Surrogate-model predictions

| compound | functional | remark | work of separation [J m-2] |
|---|---|---|---|
| RbSmSe2 (10-14) covered by TbNiSb (100) | ML-r2SCAN+rVV10 | - | 1.2 |
| Fm-3m ThN(100) on Cmcm TaB(111) | ML-r2SCAN+rVV10 | - | 2.9 |
| Fm-3m Ag(111) on Pbca PdS2(001) | ML-r2SCAN+rVV10 | this method failed a lab check: work of separation | 0.9 |
| Fe4N (100) covered by Nb2AlC (0001) | ML-r2SCAN+rVV10 | - | 5 |
| Fm-3m NbN(100) on Fm-3m CoSi2(110) | ML-r2SCAN+rVV10 | - | 2.4 |
| SrSn2As2 (0001) covered by Cu3Al (001) | ML-r2SCAN+rVV10 | - | 1.1 |
| Bi (01-15) covered by MgPd (110) | ML-r2SCAN+rVV10 | - | 1.2 |
| Hf2Te (100) covered by Cu2GeTe3 (121) | ML-r2SCAN+rVV10 | - | 1.5 |
| NbB (001) covered by ZrNi3 (0001) | ML-r2SCAN+rVV10 | - | 4.6 |
| P (010) covered by ZrSi2 (021) | ML-r2SCAN+rVV10 | this method failed a lab check: work of separation | 0.7 |
| interface between Ce (111) and WSi-terminated W5Si3 (110) | ML-r2SCAN+rVV10 | this method has passed no lab check, and failed one on pairs that react | 3.5 |
| trigonal SiO2 (01-11) covered by NiAl (110) | ML-r2SCAN+rVV10 | this method failed a lab check: work of separation | 1.6 |
| interface between Au (001) and YTaO4 (010) | ML-r2SCAN+rVV10 | this method failed a lab check: a work of adhesion's change between two substrates | 0.6 |
| ZrNi3 (0001) covered by TiW (110) [bcc (110)] | ML-r2SCAN+rVV10 | - | 4.6 |
| Fm-3m HoAs(100) on I4/mcm Hf2Ge(211) | ML-r2SCAN+rVV10 | - | 1.8 |
| Sr2SnS4 (100) covered by fcc Co (110) | ML-r2SCAN+rVV10 | this method failed a lab check: work of separation | 1.5 |
| Fm-3m Cu(110) on Fm-3m LaTe(100) | ML-r2SCAN+rVV10 | - | 1.7 |
| Ag (111) covered by YPt3 (100) | ML-r2SCAN+rVV10 | - | 2.9 |
| BaH2 (001) covered by Pr2O2S (0001) | ML-r2SCAN+rVV10 | - | 0.9 |
| ZrRh3 (100) covered by Cr5B3 (001) | ML-r2SCAN+rVV10 | - | 6 |
| Cu3VS4 (110) covered by YB12 (110) | ML-r2SCAN+rVV10 | this method failed a lab check: work of separation | 1.9 |
| LuNbO4 (010) covered by Y2BiO2 (103) | ML-r2SCAN+rVV10 | this method failed a lab check: work of separation | 1 |
| FeAs2 (010) covered by Ba3Nb2O8 (0001) | ML-r2SCAN+rVV10 | - | 0.4 |
| GaSb (100) covered by TiAlN2 (110) [rock salt (100)] | ML-r2SCAN+rVV10 | this method failed a lab check: work of separation | 1.4 |
| P63/mmc NbSe2(0001) on P6/mmm ThIr5(0001) | ML-r2SCAN+rVV10 | - | 2.3 |
| P6/mmm YCu5(10-10) on R-3m RbHoSe2(11-20) | ML-r2SCAN+rVV10 | this method failed a lab check: work of separation | 1.4 |
| hexagonal Co (0001) covered by NbB (001) | ML-r2SCAN+rVV10 | - | 4.2 |
| HoMg (100) covered by HfRu (111) | ML-r2SCAN+rVV10 | - | 3.7 |
| interface between Sr (001) and B-terminated TiB2 (0001) | ML-r2SCAN+rVV10 | this method has passed no lab check, and failed one on pairs that react | 3 |
| MgB2 (10-11) covered by NiAs (10-10) | ML-r2SCAN+rVV10 | - | 1.8 |
| interface between Sr (001) and B-terminated ScB2 (11−21) | ML-r2SCAN+rVV10 | this method has passed no lab check, and failed one on pairs that react | 2.3 |
| Fm-3m Li2Se(111) on Pnma GeSe(001) | ML-r2SCAN+rVV10 | - | 0.3 |